Calculated results with some random noise added

{"formula": "monoclinic HfO2", "case": "Ta interstitial [+2], unpaired electrons: 1", "xc": "approximate r2SCAN", "migration energy (along [1 0 1]) [eV]": 3.36}
{"formula": "ZrSiO4", "sg": "I41/amd", "case": "migration of interstitial tungsten, zircon-type, charge +6", "xc": "approximate r2SCAN", "long-range migration barrier (along [0 0 1]) [eV]": 1.12}
{"formula": "ZnS", "sg": "F-43m", "case": "-1 state of vacancy-mediated N_S (V_S partner), zinc-blende", "xc": "approximate HSE06", "remark": "The lowest form's or the saddle's largest moves, in the smaller cell and then in HSE06, add up to over 0.8 Å, so HSE06's value is less sure", "migration barrier (in all three dimensions) [eV]": 3.59}
{"formula": "Cu", "sg": "Fm-3m", "case": "vacancy-assisted Ta on Cu sites (with V_Cu), fcc", "xc": "approximate r2SCAN", "energy barrier for diffusion (excluding formation) (in all three dimensions) [eV]": 0.58}